## MnFeAlCr3O8 (P1)
ML-r2SCAN+U results
estimated band gap: 2.1 eV

## a-(ZnO)0.93(SiO2)0.07
ML-r²SCAN results
remark: a learned potential made the glass
static dielectric constant: 12